Read every value below as a machine-learned estimate of what the stated method would give, not as a calculation or measurement. Some random noise has been added.

The surrogate r2SCAN result for the work of separation of the Re(0001)/MnP-type PdSi(011) junction incorporating F impurities at 8.9e14 cm⁻² (remark: not checked against measurements) is 0.3 J/m2.
In the case of Rh(111) deposited over 1.4e15 atoms/cm² of Cl on Ti-ended Ti3SiC2(0001) (312 MAX structure) (remark: not checked against measurements), the relaxed work of separation from surrogate r2SCAN is 0.7 J/m2.
The table lists the surrogate r2SCAN interface segregation energy (referenced to the dopant inside the semiconductor, negative if the best interface site attracts it) for the V3Ge/Si(001) interface with In on the Si sublattice (remark: an idealized interface) as -1.7 eV.
We report the surrogate r2SCAN+rVV10 film-substrate work of separation (including relaxation, with the impurity remaining on the surface where it is more stable) for W(110) deposited over Al at 0.64 monolayer coverage on WC-ended W2C(110) (ζ-Fe2N structure) (remark: this method has passed no lab check, and failed one on pairs that react) as 3.7 J/m².
Surrogate HSE06 predicts the binding energy (cost of moving the two defects far apart, all species neutral) for the Pt interstitial in the first coordination shell of Cd occupying one Ge site in SiGe, ordered as zinc blende (the real alloy is random) to be 1.7 eV.
The value we adopt for the surrogate r2SCAN separation energy per unit area (after relaxation, impurity kept on the side that minimizes the energy) of the Au(001)/bixbyite-type Sc2O3(110) junction incorporating Mg at an areal density of 10.3 nm^-2 (remark: not checked against measurements) is 1.50 J/m2.
Using surrogate HSE06, we find that the neutral-pair binding energy (positive when the pair is more stable than its separate neutral parts) for Al2O3 (R-3c) with interstitial Mo sitting right next to Si occupying one Al site is 1.2 eV.
For interstitial Ti sitting between the Li film and the Si(111) surface (remark: an idealized interface), the minimum segregation energy (interface minus semiconductor interior, at the most favourable site) at the surrogate r2SCAN level of theory is -0.14 eV.
If you need the relaxed adhesion energy (work per area to split the interface, minimized over which surface keeps the impurity) for CoAl(110) on ZrSi(111) (FeB structure) with 11.0 atoms of O per square nanometre where the two meet (remark: not checked against measurements), surrogate r2SCAN gives about 0.86 J/m2.
For a system consisting of RuAl(110)/CaF2(110) (fluorite structure) with S at a coverage of 0.42 ML between film and substrate (remark: this method failed a lab check: a work of adhesion's change between two substrates), the surrogate r2SCAN+rVV10 relaxed work of separation is 0.45 J/m2.
System: an interface holding 10.3 B atoms per square nanometre between Ru(0001) and B-ended aluminium diboride-type ZrB2(0001) (remark: this method has passed no lab check, and failed one on pairs that react); functional: surrogate r2SCAN+rVV10; interfacial work of separation (both surfaces relaxed, impurity retained by the one that binds it more strongly): 4.5 J/m².
As for In(101) bonded to rock salt-type NaF(001) with 11.3 atoms of F per square nanometre in between (remark: not checked against measurements), the work of separation (relaxed separated slabs minus the joined interface, per unit area, with the impurity on its preferred side) with surrogate r2SCAN comes out at 0.54 J/m2.
When Ag(111) in contact with molybdenum disilicide-type WSi2(001) across an interface containing 13.4 atoms/nm² of Cl (remark: this method has passed no lab check, and failed one on pairs that react) is treated with surrogate r2SCAN+rVV10, the relaxed separation work is 2.1 J/m2.
Here the pair binding energy for a single Co interstitial as a nearest neighbour of an interstitial Al atom in Ge (remark: all defects neutral) is given by surrogate HSE06 as 1.34 eV.
For the Cu(001)/SiO2(101) (α-cristobalite structure) junction incorporating 11.0 atoms/nm² of C (remark: this method failed a lab check: a work of adhesion's change between two substrates), we find the surrogate r2SCAN+rVV10 relaxed work of separation (impurity left on the energetically preferred surface) to be 0.59 J/m².
